Estimates, from a fitted model

ML-estimated hardness [gigapascals]
YbB4Mo 21.1
LaBaCuS3 2.59
Mg1.18Pd0.82 4.99
HoSiNi 6.9
Ce2Rh3Al9 7.6
Ti0.1Al0.9N 18.1
SrDyAgS3 2.24
Al5Zn2NiW 6.1
CuNi4 1.63
AlBrO 3.62
PrSbO 4.12
TmNi3S2 4.41
CuFeKPt 3.10
Y5Si3Sn4Rh9 7.8
ZrTiHo [Im-3m] 1.73
FTaLa 5.0